Machine-learning estimates, not calculations

chalcopyrite AgAlTe2(110) covered by cubic HfPdSn(110) by ML-r²SCAN+rVV10 → work of separation 1.8 J/m²
orthorhombic CaCl2(010) covered by L12 ThRh3(100) by ML-r²SCAN+rVV10 (remark: this method failed a lab check: work of separation) → work of separation 0.9 J/m²
CoAl(110) in contact with ZrO2(111) (baddeleyite type) by ML-r²SCAN+rVV10 (remark: this method failed a lab check: a work of adhesion's change between two substrates) → work of separation 1.3 J/m²
Pnnm Zr2Se(110) on Pm-3m HoTl(110) by ML-r²SCAN+rVV10 → work of separation 2.3 J/m²
Fm-3m Au(110) on P4/mmm CuAu(001) by ML-r²SCAN+rVV10 → work of separation 3.3 J/m²
thortveitite-type In2Si2O7(110) covered by cubic LaSe(100) by ML-r²SCAN+rVV10 (remark: this method failed a lab check: work of separation) → work of separation 2 J/m²
orthorhombic CoB(001) covered by cubic TiN(100) by ML-r²SCAN+rVV10 → work of separation 2.7 J/m²
PbFCl-type CaHBr(001) covered by tetragonal HfSiS(001) by ML-r²SCAN+rVV10 (remark: this method failed a lab check: work of separation) → work of separation 0.2 J/m²
K(110) in contact with ruthenium diboride-type RuB2(210) by ML-r²SCAN+rVV10 (remark: this method has passed no lab check, and failed one on pairs that react) → work of separation 1.4 J/m²
tetragonal Si3Ge(112) [diamond structure (110)] covered by cubic RbAu(100) by ML-r²SCAN+rVV10 → work of separation 1.5 J/m²
R-3m As(0001) on P-3m1 TiTe2(0001) by ML-r²SCAN+rVV10 → work of separation 0.4 J/m²
orthorhombic Ca2SnO4(010) covered by cubic BAs(111)A by ML-r²SCAN+rVV10 → work of separation 2.9 J/m²